Machine-learned estimates follow: all values approximate what the named method would give, and none is a calculation or measurement. Some random noise has been added.

The ML-r2SCAN+rVV10 value of the relaxed adhesion energy (work per area to split the interface, minimized over which surface keeps the impurity) for the Sn(100)/LiNbO3(11-20) stack with 0.92 ML of B between the layers (remark: this method failed a lab check: a work of adhesion's change between two substrates) is 0.7 J/m^2.
Using ML-r2SCAN+rVV10, we find that the work of separation (relaxed, with the impurity staying on whichever surface gives the lower energy) for Ga(010) on rutile-structured TiO2(110) with 1.3e15 atoms/cm² of Al between them (remark: this method failed a lab check: a work of adhesion's change between two substrates) is 1.7 J/m^2.
If you need the relaxed separation work for an interface holding 13.4 atoms of O per square nanometre between Al(111) and tetragonal zirconia-structured HfO2(101) (remark: not checked against measurements), ML-r2SCAN gives 1.4 J/m^2.
The work of separation for a layer of W(110) on a substrate of NbO(110) with 1.2e15 Cl atoms per square centimetre sandwiched between them (remark: this method has passed no lab check, and failed one on pairs that react), according to ML-r2SCAN+rVV10, is about 1.85 J/m^2.
System: a layer of Cu(111) on a substrate of ε-TaN-structured TaN(11-20) with 1.1e15 Si atoms per square centimetre sandwiched between them (remark: not checked against measurements); functional: ML-r2SCAN; relaxed work of adhesion: 1.1 J/m^2.
For the Ir(001)/Ta3N5(011) interface after the addition of 3/4 ML of C (remark: not checked against measurements), ML-r2SCAN gives the work of separation as about 1.4 J/m^2.
The ML-r2SCAN number for the interfacial work of separation (both surfaces relaxed, impurity retained by the one that binds it more strongly) of Au(001) on Al-terminated Nb2AlC(0001) with O at 1 monolayer coverage between them (remark: not checked against measurements) is 0.4 J/m^2.
For ZrN(110) coated with Mo(110), with 1/3 ML of Si at the boundary (remark: not checked against measurements), the ML-r2SCAN interfacial work of separation is 3.2 J/m^2.
With the ML-r2SCAN functional, the relaxed film-substrate work of separation for the Ta(110)/YAlO3(100) stack with B at 6.6 atoms per nm² between the layers (remark: not checked against measurements) works out to 1.63 J/m^2.
The separation energy per unit area (after relaxation, impurity kept on the side that minimizes the energy) that ML-r2SCAN+rVV10 assigns to the interface between Tl(0001) and KBr(001) containing 13.3 atoms/nm² of P (remark: this method failed a lab check: a work of adhesion's change between two substrates) is about 0.49 J/m^2.
Within the ML-r2SCAN approximation, the relaxed work of separation for a layer of CuAu(101) on a substrate of tetragonal zirconia-structured ZrO2(001) with B at 0.75 monolayer coverage sandwiched between them (remark: not checked against measurements) takes the value 1.3 J/m^2.
